Estimates, from a fitted model

Columns: ML-estimated polycrystalline bulk modulus [GPa]; ML-estimated Vickers hardness [GPa]; ML-estimated ΔH_f [eV/atom]
EuPS0.4O3.6 is 105 7.2 -3.0
Zn0.96Cd0.04S is 76 2.02 -1.0
Mg2.98Y0.02Sb1.5Bi0.5 is 41.5 0.61 -0.46
K0.02Na0.98Sb is 20.1 1.07 -0.34
EuMg2Se3 is 50 2.37 -1.8
Mn3Al2(PbO4)3 is 102 7.5 -2.1
ordered SnTe0.25S0.75 is 35.8 0.86 -0.44
LaTlO3 is 133 4.84 -2.3
Ni2Mo3C0.48N0.52 is 340 10.9 -0.17
Sb1.88P0.12Se1.19S1.75 is 26.7 0.80 -0.25
ordered Rb0.25Na0.75I is 14.1 0.174 -1.5
La0.17Gd0.83 is 34.4 0.69 -0.08
Y4.6Sr0.4Rh0.953Sn3 is 69 4.12 -0.9
Na23.9K0.1Si136 is 85 6.8 -0.04
La1.2Sr2.7Ru0.8Mn0.2O7.31 is 115 6.2 -2.8
Cd0.25Sn0.75 is 45.7 0.66 -0.02
Rb2NaSc0.98Cr0.02F6 is 43.3 2.22 -3.6
CaCoO2 is 109 5.6 -2.3
CsGaSiO4 is 46.7 6.0 -2.7
Nb4CoBi2 is 124 5.6 -0.12
SeNiH2O5 is 54 3.16 -1.0
Ba2P is 26.8 1.47 -0.9
YbAsS4 is 33.7 2.18 -0.9
ordered Al0.25Ga0.75Sb is 56 4.26 -0.24
SeS3 is 10.5 0.63 0.00
CrO2Br2 is 17.4 1.99 -1.2
Na4O5W is 63 3.34 -2.2
Cd2Si is 63 3.05 0.02
Ni0.1Mn0.9F2 is 92 2.68 -2.9
EuNiS3 (I4mm) is 71 3.11 -1.2
Sr2Zn0.6Ni0.4SbN (P21/m) is 52 3.52 -0.8
FeNd2O4 (Fd-3m) is 138 6.9 -3.1